compound & theory & remark & ΦBn [eV] \\
\hline
CuGaSe2(110) covered by Gd2BiO2(101) & ML-r2SCAN+rVV10 with HSE06 band edges & this method failed a lab check; 4f levels left out & 0.40 \\
Cmcm YSi(001) on R-3m MgB9N(10-11) & ML-r2SCAN+rVV10 with HSE06 band edges & this method failed a lab check & 0.92 \\
LaCuOS(102) covered by TiC(100) & ML-r2SCAN+rVV10 with HSE06 band edges & this method failed a lab check & 2.04 \\
P63/mmc Cr2AlC(0001) on C2/m Al2O3(100) & ML-r2SCAN+rVV10 with HSE06 band edges & this method failed a lab check & 1.80 \\
Pmmn Ag3Sn(100) on P63mc CdSe(0001)A & ML-r2SCAN+rVV10 with HSE06 band edges & this method failed a lab check & 0.24 \\
Im-3m Mo(110) on Pbcm PbO(100) & ML-r2SCAN+rVV10 with HSE06 band edges & this method failed a lab check & 0.55 \\
Pnma NiGe(001) on P4/nmm CaHBr(001) & ML-r2SCAN+rVV10 with HSE06 band edges & this method failed a lab check & 1.69 \\
SrGa4O7(100) covered by Co2FeAl(111) & ML-r2SCAN+rVV10 with HSE06 band edges & this method failed a lab check & 0.97 \\
AlN(10-10) covered by MgCu2(100) & ML-r2SCAN+rVV10 with HSE06 band edges & this method failed a lab check & 2.92 \\
P42/mnm TaO2(100) on P4/mbm RbAlF4(001) & ML-r2SCAN+rVV10 with HSE06 band edges & this method failed a lab check & 5.58 \\
AlF3(10-11) covered by V2AlC(0001) & ML-r2SCAN+rVV10 with HSE06 band edges & this method failed a lab check & 3.09 \\
P-6m2 WN(0001) on P213 RuSi(100) & ML-r2SCAN+rVV10 with HSE06 band edges & this method failed a lab check & 0.35 \\
P63/mmc Ti2AlC(0001) on F-43m InSb(100) & ML-r2SCAN+rVV10 with HSE06 band edges & this method failed a lab check & -0.06 \\
orthorhombic perovskite BaTiO3(100) covered by ThP(100) & ML-r2SCAN+rVV10 with HSE06 band edges & this method failed a lab check & 0.22 \\
MgB7(010) covered by TaO2(110) & ML-r2SCAN+rVV10 with HSE06 band edges & this method failed a lab check & 1.17 \\
Si(100) covered by Y2C(10-14) & ML-r2SCAN+rVV10 with HSE06 band edges & this method failed a lab check & 0.38 \\
Fm-3m Cu(111) on P-421m BaS3(100) & ML-r2SCAN+rVV10 with HSE06 band edges & this method failed a lab check & 1.13 \\
Fm-3m TiN(100) on F-43m CdSe(110) & ML-r2SCAN+rVV10 with HSE06 band edges & this method failed a lab check & -0.17 \\
NdN(100) covered by NiGe(101) & ML-r2SCAN+rVV10 with HSE06 band edges & this method failed a lab check; 4f levels left out & -0.35 \\
P6/mmm YCu5(10-10) on Pnnm RuP2(010) & ML-r2SCAN+rVV10 with HSE06 band edges & this method failed a lab check & 0.00 \\
FeN(11-20) (P63mc) covered by Ni3P(100) & ML-r2SCAN+rVV10 with HSE06 band edges & this method failed a lab check & 1.06 \\
InVO4(001) covered by Pt2Si(112) & ML-r2SCAN+rVV10 with HSE06 band edges & this method failed a lab check & 1.78 \\
Ag3PS4(100) covered by Pt2B(0001), fit 2 & ML-r2SCAN+rVV10 with HSE06 band edges & this method failed a lab check & 1.16 \\
CaSc2O4(001) covered by Ti5Si4(001) & ML-r2SCAN+rVV10 with HSE06 band edges & this method failed a lab check & 1.21 \\
I4/mcm Fe2B(001) on P-421m BaSe3(100) & ML-r2SCAN+rVV10 with HSE06 band edges & this method failed a lab check & 1.22 \\
AgInS2(110) covered by Ir(110) & ML-r2SCAN+rVV10 with HSE06 band edges & this method failed a lab check & 0.05 \\
orthorhombic CaSnO3(010) covered by ScGe2(010), fit 3 & ML-r2SCAN+rVV10 with HSE06 band edges & this method failed a lab check & 0.29 \\
Zn3P2(001) covered by TiAl3(001) & ML-r2SCAN+rVV10 with HSE06 band edges & this method failed a lab check & 0.83 \\
LuNiSb(110) covered by YP(100) & ML-r2SCAN+rVV10 with HSE06 band edges & this method failed a lab check & 0.32 \\
MgF2(110) covered by PdCu3(110) & ML-r2SCAN+rVV10 with HSE06 band edges & this method failed a lab check & 2.74 \\
P63/mmc C(0001) on R3m InSe(0001), fit 2 & ML-r2SCAN+rVV10 with HSE06 band edges & this method failed a lab check & -0.01 \\
MgO(100) covered by CuAu(101), fit 2 & ML-r2SCAN+rVV10 with HSE06 band edges & this method failed a lab check & 3.95 \\